Estimates for ideal, clean interfaces

| formula | functional | remark | W_sep [J/m²] |
|---|---|---|---|
| P-6m2 MoP(10-11) on P63/mmc AuSn(0001) | ML-estimated r²SCAN+rVV10 | - | 2.3 |
| bcc W(110)/GaS(0001) stack | ML-estimated r²SCAN+rVV10 | this method failed a lab check: work of separation | 0.9 |
| Ta₃B₂(100)/Ti₂Se(110) stack | ML-estimated r²SCAN+rVV10 | - | 4.9 |
| TbAs(100)/Zr₅Ge₃(10-10) stack | ML-estimated r²SCAN+rVV10 | - | 2.3 |
| Ir(110)/NdAlO₃(10-14) stack | ML-estimated r²SCAN+rVV10 | this method failed a lab check: work of separation | 2.1 |
| Cu3Au(111) on Cu2O(111) (cuprite structure) | ML-estimated r²SCAN+rVV10 | this method failed a lab check: a work of adhesion's change between two substrates | 1.9 |
| La₄Ti₃O₁₂(01-12)/SiS₂(100) stack | ML-estimated r²SCAN+rVV10 | - | 0.2 |
| BaZnF₄(110)/BiOF(001) stack | ML-estimated r²SCAN+rVV10 | - | 0.7 |
| I4/mmm TiAl3(101) on P2/c YTaO4(010) | ML-estimated r²SCAN+rVV10 | this method failed a lab check: work of separation | 1.4 |
| Ti(0001) on TiSi2(010) (C54 structure) | ML-estimated r²SCAN+rVV10 | this method has passed no lab check, and failed one on pairs that react | 4.2 |
| LaPb₃(100)/CrI₃(0001) stack | ML-estimated r²SCAN+rVV10 | this method failed a lab check: work of separation | 0.7 |
| Sm(0001)/HfPdSn(100) stack | ML-estimated r²SCAN+rVV10 | this method failed a lab check: work of separation | 2.6 |
| I4/mcm Co2B(101) on Pm-3m TiIr3(110) | ML-estimated r²SCAN+rVV10 | - | 5.2 |
| In(101)/TaN(10-10) [P-6m2] stack | ML-estimated r²SCAN+rVV10 | - | 1.1 |
| Sb₂Te(0001)/TaS₂(0001) stack | ML-estimated r²SCAN+rVV10 | - | 0.4 |
| Cu₃Au(110)/NiSi₃P₄(100) stack | ML-estimated r²SCAN+rVV10 | this method failed a lab check: work of separation | 2 |
| Bi₂Al₄O₉(010)/LiBr(100) stack | ML-estimated r²SCAN+rVV10 | - | 0.2 |
| Pd₃B(001)/Pd₄S(100) stack | ML-estimated r²SCAN+rVV10 | - | 3.2 |
| Ce(001)–zircon-type HfSiO₄(100) interface | ML-estimated r²SCAN+rVV10 | this method failed a lab check: a work of adhesion's change between two substrates | 1.5 |
| TaSi₂(10-11)/CdBr₂(0001) stack | ML-estimated r²SCAN+rVV10 | this method failed a lab check: work of separation | 0.2 |
| CoPt(100)/Ba₂ZnBi₂(011) stack | ML-estimated r²SCAN+rVV10 | this method failed a lab check: work of separation | 2.3 |
| Fe(110) on LiTaO3(10−10) (lithium niobate structure) | ML-estimated r²SCAN+rVV10 | this method failed a lab check: a work of adhesion's change between two substrates | 1.5 |
| tetragonal GeO₂(100)/WS₂(0001) stack | ML-estimated r²SCAN+rVV10 | - | 0.3 |
| P21/m TaSe3(10-1) on Fm-3m CdF2(111) | ML-estimated r²SCAN+rVV10 | this method failed a lab check: work of separation | 0.3 |